Values estimated by a neural network for real and hypothetical materials

According to an ML model of a calculation of effective masses (r²SCAN on HSE06's structure, without spin-orbit coupling), Ca3MoO6 (R-3) has a ⟨mh*⟩ of 6.0 m₀.
At the ML-r2SCAN level, Na2CuClF3 (Aea2) shows an effective mass of holes of 4.9 m₀.
According to ML-r²SCAN+rVV10, CsVOBr4 (P-1) has an effective mass of holes of 2.57 m₀.
According to ML-r2SCAN, Li4OI2 (I4/mmm) has an effective mass of holes of 1.84 m₀.
According to ML-r2SCAN, ordered Mg1.5Cd0.5ZnAs2 (P42mc) has an effective mass of holes of 0.40 m₀.
According to ML-r²SCAN+U, NdIn3Sb2(PO4)6 (P-1) has an effective mass of holes of 9.6 m₀.
According to ML-r²SCAN+rVV10, Cu12TeP4Se8S7 (P21/m) has an effective mass of holes of 1.19 m₀.
According to ML-r²SCAN+U, HfMoO5 (C2/c) has an effective mass of holes of 2.36 m₀.
At the ML-r²SCAN+rVV10 level, (NH4)2MoO4 (P4/mmm) shows an effective mass of holes of 4.0 m₀.
At the ML-r2SCAN level, ZnInGeN3 (P21) shows an effective mass of holes of 1.35 m₀.
According to ML-r²SCAN+rVV10, Rb3LaHf2Sc2Te22 (C2/m) has an effective mass of holes of 0.66 m₀.
According to ML-r2SCAN, K2Pa2O5F2 (I4/mmm) has an effective mass of holes of 1.39 m₀.
According to ML-r²SCAN+rVV10, Ag5Br2Cl4F11 (R3m) has an effective mass of holes of 3.7 m₀.
At the ML-r2SCAN level, La2TlPS4O9 (P21/m) shows an effective mass of holes of 3.4 m₀.
At the ML-r²SCAN+rVV10 level, C6H18N4S4 (P21/c) shows an effective mass of holes of 6.5 m₀.
According to ML-r2SCAN, BaNb2O3(AsO4)2 (R-3m) has an effective mass of holes of 3.4 m₀.
At the ML-r2SCAN level, PbSr2O4 (Pbam) shows an effective mass of holes of 2.87 m₀.
At the ML-r²SCAN+rVV10 level, Fr2KLaCl6 (P21/c) shows an effective mass of holes of 11.6 m₀.
At the ML-r²SCAN+rVV10 level, CsKBeBr4 (P21/m) shows an effective mass of holes of 1.62 m₀.
At the ML-r²SCAN+rVV10 level, Fr2Li3Zn2Cd3H15 (C2/c) shows an effective mass of holes of 1.54 m₀.
At the ML-r²SCAN+rVV10 level, SrPrAlTe4 (P4/nbm) shows an effective mass of holes of 0.59 m₀.
At the ML-r2SCAN level, Zn15SnP8N24 (P1) shows an effective mass of holes of 1.95 m₀.
According to ML-r2SCAN, CaHgTi2O6 (R3) has an effective mass of holes of 3.4 m₀.
At the ML-r2SCAN level, CsInBi2Sb2 (Pnma) shows an effective mass of holes of 0.49 m₀.